Machine-learning estimates, not calculations

At the estimated r2SCAN+rVV10 level, W (111) (Im$\bar{3}$m)/RbTmO$_{2}$ (10$\bar{1}$4) (R$\bar{3}$m) (remark: this method failed a lab check: work of separation) shows a work of separation of 1.8 J/m2.

At the estimated r2SCAN+rVV10 level, an Os (0001) coating on diamond-type C (110) (remark: this method failed its lab check) shows a work of separation of 5 J/m2.

According to estimated r2SCAN+rVV10, LaMg$_{3}$ (110) (Fm$\bar{3}$m)/ThIr$_{5}$ (10$\bar{1}$0) (P6/mmm) has a work of separation of 4 J/m2.

According to estimated r2SCAN+rVV10, CrO$_{2}$ (110) (P4$_{2}$/mnm)/TiB (001) (Pnma) has a work of separation of 5.4 J/m2.

At the estimated r2SCAN+rVV10 level, MoB$_{2}$ (10$\bar{1}$4) (R$\bar{3}$m)/Ru$_{7}$B$_{3}$ (10$\bar{1}$0) (P6$_{3}$mc) shows a work of separation of 4.1 J/m2.

At the estimated r2SCAN+rVV10 level, LaPd$_{3}$ (111) (Pm$\bar{3}$m)/Ni$_{3}$Sn$_{4}$ (001) (C2/m) shows a work of separation of 2.2 J/m2.

At the estimated r2SCAN+rVV10 level, ZrGe$_{2}$ (010) (Cmcm)/NdPt$_{2}$ (100) (Fd$\bar{3}$m) shows a work of separation of 3.6 J/m2.

According to estimated r2SCAN+rVV10, C (0001) (P6$_{3}$/mmc)/NaMgAs (101) (P4/nmm) (remark: this method failed a lab check: work of separation) has a work of separation of 0.3 J/m2.

According to estimated r2SCAN+rVV10, VTc (110) (Pm$\bar{3}$m)/Ta$_{2}$GaC (0001) (P6$_{3}$/mmc) has a work of separation of 5.9 J/m2.

According to estimated r2SCAN+rVV10, Pm-3m VIr3(110) on C2/m CoGe(001) has a work of separation of 4.6 J/m2.

At the estimated r2SCAN+rVV10 level, Im-3m Na(100) on P4/mmm TiAl(110) shows a work of separation of 0.9 J/m2.

At the estimated r2SCAN+rVV10 level, Cs$_{2}$PtC$_{2}$ (11$\bar{2}$0) (P$\bar{3}$m1)/CaCrO$_{4}$ (110) (I4$_{1}$/amd) shows a work of separation of 0.7 J/m2.

According to estimated r2SCAN+rVV10, Fd-3m ScNi2(110) on P4/mbm Nb3Si2(110) has a work of separation of 4.7 J/m2.

At the estimated r2SCAN+rVV10 level, IrSi (010) (Pnma)/CuSbS$_{2}$ (001) (Pnma) (remark: this method failed a lab check: work of separation) shows a work of separation of 1.6 J/m2.

According to estimated r2SCAN+rVV10, YZn (110) (Pm$\bar{3}$m)/ThGe (100) (Fm$\bar{3}$m) has a work of separation of 1.9 J/m2.

According to estimated r2SCAN+rVV10, Pmmn Cu3Al(100) on R-3m TlSbTe2(0001) (remark: this method failed a lab check: work of separation) has a work of separation of 0.6 J/m2.

According to estimated r2SCAN+rVV10, CsPbF$_{3}$ (100) (Pm$\bar{3}$m)/Ca$_{3}$SnO (100) (Pm$\bar{3}$m) has a work of separation of 0.8 J/m2.

At the estimated r2SCAN+rVV10 level, TiH$_{2}$ (112) (I4/mmm)/ZnO (10$\bar{1}$0) (P6$_{3}$mc) (remark: this method failed a lab check: work of separation) shows a work of separation of 1.7 J/m2.

At the estimated r2SCAN+rVV10 level, Mg (0001) (P6$_{3}$/mmc)/ZnGeAs$_{2}$ (100) (I$\bar{4}$2d) (remark: this method failed a lab check: work of separation) shows a work of separation of 1.1 J/m2.

According to estimated r2SCAN+rVV10, Pd(111) on NiGe(011) (MnP structure) (remark: this method has passed no lab check, and failed one on pairs that react) has a work of separation of 3.4 J/m2.

According to estimated r2SCAN+rVV10, YIr$_{2}$ (100) (Fd$\bar{3}$m)/GaN (11$\bar{2}$0) (P6$_{3}$mc) (remark: this method failed a lab check: work of separation) has a work of separation of 2.6 J/m2.

According to estimated r2SCAN+rVV10, Co$_{2}$FeAl (110) (Fm$\bar{3}$m)/BaZnO$_{2}$ (01$\bar{1}$2) (P3$_{1}$21) (remark: this method failed a lab check: work of separation) has a work of separation of 1.6 J/m2.

According to estimated r2SCAN+rVV10, TaNi$_{3}$ (001) (Pmmn)/Ta$_{2}$Se$_{3}$ (10$\bar{1}$) (P2$_{1}$/m) has a work of separation of 1.7 J/m2.

At the estimated r2SCAN+rVV10 level, a Cd (0001) coating on SrSnO$_{3}$ (001) (remark: this method failed a lab check: a work of adhesion's change between two substrates) shows a work of separation of 0.9 J/m2.

At the estimated r2SCAN+rVV10 level, P63/mmc InGaO3(0001) on Pm-3m CsPbBr3(110) shows a work of separation of 0.5 J/m2.

At the estimated r2SCAN+rVV10 level, an Au (001) coating on ThO$_{2}$ (111) (remark: this method failed a lab check: a work of adhesion's change between two substrates) shows a work of separation of 0.8 J/m2.

At the estimated r2SCAN+rVV10 level, GeTe (110) (Fm$\bar{3}$m)/AgAlS$_{2}$ (101) (I$\bar{4}$2d) shows a work of separation of 0.7 J/m2.

At the estimated r2SCAN+rVV10 level, an AgMg (110) coating on O-terminated PtCoO$_{2}$ (01$\bar{1}$1) (remark: this method has passed no lab check, and failed one on pairs that react) shows a work of separation of 2.6 J/m2.

At the estimated r2SCAN+rVV10 level, Cu (100) (Fm$\bar{3}$m)/TaSi$_{2}$ (0001) (P6$_{4}$22) shows a work of separation of 3.5 J/m2.

According to estimated r2SCAN+rVV10, Pm-3m LuMg(110) on Fm-3m Pt(111) has a work of separation of 5 J/m2.

According to estimated r2SCAN+rVV10, Hf$_{2}$Si (101) (I4/mcm)/MoC (10$\bar{1}$0) (P$\bar{6}$m2) has a work of separation of 4.2 J/m2.

According to estimated r2SCAN+rVV10, SrHg (110) (Pm$\bar{3}$m)/CuRhO$_{2}$ (10$\bar{1}$4) (R$\bar{3}$m) (remark: this method failed a lab check: work of separation) has a work of separation of 3.1 J/m2.